amorphous Y2O3-GeO2-MgO (molar ratio 24.2:43.5:32.3); ML-DFT (r2SCAN) (remark: a learned potential made the glass); formation energy: -2.9 eV/atom
Ca2I2O2Zn [C2/m]; ML-HSEsol; predicted band gap: 4.5 eV
SiC (silicon carbide) [R3m], Sn incorporated on the Si sublattice (Sn_Si), in the growth limit that most favours this defect; ML-r2SCAN with HSE06 band edges (remark: further charges may be stable); formation energy with Fermi level in mid gap: 2.5 eV
NbZr/amorphous ZrO2 stack, with 4.5 O/nm² at the interface; ML-DFT (r2SCAN) (remark: a learned potential made the glass); unrelaxed work of separation: 3.6 J/m²
amorphous SnO2-In2O3-P2O5 (molar ratio 83:11.1:5.8); ML-r2SCAN+rVV10 (remark: a learned potential made the glass); Young's modulus: 113 GPa
Sr3TbInO6 [R-3c]; ML-DFT (r2SCAN) (remark: without LO-TO splitting); top optical phonon: 572 cm⁻¹
In2LiPd(110) [Fm-3m]; ML-RPBE; adsorption energy of C by RPBE: 4.0 eV
Rb2PdBr6 (rubidium hexabromopalladate) [Fm-3m], (111) slab, from the bulk band edges; ML-hybrid DFT (HSE06); ionization potential: 6.9 eV
Mg6Y2Zr [C2]; ML-DFT (r2SCAN); bulk modulus: 45 GPa
amorphous Ti46Te34Se20; ML-r2SCAN+rVV10 (remark: a learned potential made the glass); density: 5.1 g/cm³
amorphous Ta2O5-SrO-ZrO2-TiO2 (molar ratio 50.4:22.6:18:9); ML-r2SCAN+rVV10 (remark: a learned potential made the glass); formation energy: -3.2 eV/atom
Sn2GeSi [I-42d]; ML-DFT (r2SCAN); electronic permittivity: 17
AgInO8S2 [C2]; ML-DFT (r2SCAN); static permittivity: 9
Th8Al4H11 [P-42m]; ML-DFT-PBEsol; resistivity at 300 K: 61 μΩ cm
Ba4Ca3P3Sb7Sr5Zn3 [R-3]; ML-DFT (r2SCAN) (remark: without LO-TO splitting); top optical phonon: 306 cm⁻¹
BiCuOSe (bismuth copper oxyselenide) [C2/m], (101) slab, from the bulk band edges; ML-hybrid DFT (HSE06); ionization potential: 4.9 eV
fcc Ag(100) on top of orthorhombic Ca3VN3(100); ML-r2SCAN+rVV10 (remark: this method failed a lab check); work of separation: 1.0 J/m²
C16H21BrO [P21]; ML-DFT (r2SCAN) (remark: without LO-TO splitting); top optical phonon: 3139 cm⁻¹
amorphous S81Ga11Ge8; ML-r2SCAN+D3 (remark: a learned potential made the glass); formation energy: -0.2 eV/atom
rhombohedral YOF(0001)/cubic Ge(100) interface; ML-r2SCAN+rVV10 with HSE06 band edges; valence offset (film less substrate): -3.6 eV
amorphous S64Ge22Si14; ML-r2SCAN+D3 (remark: a learned potential made the glass); formation energy: -0.4 eV/atom
ZnRh2O4 (zinc rhodium oxide) [Fd-3m], Ti incorporated on the Rh sublattice (Ti_Rh); ML-r2SCAN with HSE06 band edges (remark: further charges may be stable); transition level above valence band (0/-1): 2.9 eV
perovskite PrScO3(101) on top of hexagonal CaTa4O11(11-20); ML-r2SCAN+rVV10 (remark: this method failed a lab check); work of separation: 2.2 J/m²
C5Hf3LiNa(11-23) [R-3m]; ML-DFT (r2SCAN); work function: 3.4 eV
amorphous TiO2-ZrO2-MgO-HfO2 (molar ratio 35:27:22:16); ML-r2SCAN+rVV10 (remark: a learned potential made the glass); formation energy: -3.4 eV/atom
H8In8SeTe7 [Pca21]; ML-r2SCAN+rVV10; hole mass: 1.2 m_e
Y2Ti2O5S2 (YTOS) [I4/mmm]; ML-DFT (r2SCAN); energy of formation: -3.2 eV per atom
B6Ba7O18Sn(10-11) [R-3]; ML-DFT (r2SCAN); ionization potential: 4.5 eV
Co2FeNiSb2Si2Ta4(010) [Pmn21]; ML-DFT (r2SCAN); ionization potential: 4.3 eV
amorphous SiO2-BaO-Nb2O5 (molar ratio 51.1:42.6:6.4); ML-r2SCAN with HSE06's shift (remark: a learned potential made the glass; this method failed a lab check); predicted Tauc gap: 4.9 eV
amorphous B0.52In0.48O0.75N0.5; ML-r2SCAN+rVV10 (remark: a learned potential made the glass); density: 4.9 g/cm³
Fr2NaH3 [Immm]; ML-r2SCAN+rVV10; hole mass: 1.0 m_e